Estimated by a model fitted to DFT

1. Bi(0001) on MgSiN2(100) (β-NaFeO2 structure): ML-predicted r²SCAN+rVV10 (remark: this method failed its lab check) W_sep 0.63 J/m2
2. Al (100)/BeO₂H₂ (001) junction: ML-predicted r²SCAN+rVV10 (remark: this method failed a lab check: work of separation) W_sep 0.38 J/m2
3. TiSi₂ (001) [Fddd]/ZrSi₂ (021) junction: ML-predicted r²SCAN+rVV10 W_sep 2.58 J/m2
4. YbHg (111)/BaI₂ (001) junction: ML-predicted r²SCAN+rVV10 (remark: this method failed a lab check: work of separation) W_sep 0.75 J/m2
5. N-ended MoN (112̄0) (δ-MoN structure)–Zn (0001) interface: ML-predicted r²SCAN+rVV10 (remark: this method has passed no lab check, and failed one on pairs that react) W_sep 0.8 J/m2
6. PtGe₂ (010)/monoclinic Ga₂O₃ (100) junction: ML-predicted r²SCAN+rVV10 (remark: this method failed a lab check: work of separation) W_sep 0.94 J/m2
7. Ta(110) on Sb2O3(100) (valentinite structure): ML-predicted r²SCAN+rVV10 (remark: this method failed a lab check: a work of adhesion's change between two substrates) W_sep 0.85 J/m2
8. RuAl (100)/LaZn (110) junction: ML-predicted r²SCAN+rVV10 W_sep 4.29 J/m2
9. Ta₅B₆ (111)/BeO (101̄0) junction: ML-predicted r²SCAN+rVV10 (remark: this method failed a lab check: work of separation) W_sep 1.51 J/m2
10. TiSb₂ (112)/K₂SiF₆ (111) junction: ML-predicted r²SCAN+rVV10 (remark: this method failed a lab check: work of separation) W_sep 0.37 J/m2
11. TaN (101̄0) [P6̄m2]/LaRh₂ (100) junction: ML-predicted r²SCAN+rVV10 W_sep 2.59 J/m2
12. I41/amd YSi2(001) on Pm-3m NdCd(100): ML-predicted r²SCAN+rVV10 W_sep 3.02 J/m2
13. MnSb (101̄1)/Cu₆Sn₅ (100) junction: ML-predicted r²SCAN+rVV10 W_sep 1.67 J/m2
14. tetragonal YSi₂ (001)/cubic C (100) junction: ML-predicted r²SCAN+rVV10 (remark: this method failed a lab check: work of separation) W_sep 3.8 J/m2
15. YF₃ (010)/Xe (110) junction: ML-predicted r²SCAN+rVV10 W_sep 0.16 J/m2
16. Fm-3m RbI(100) on P21/m ZrSe3(001): ML-predicted r²SCAN+rVV10 W_sep 0.25 J/m2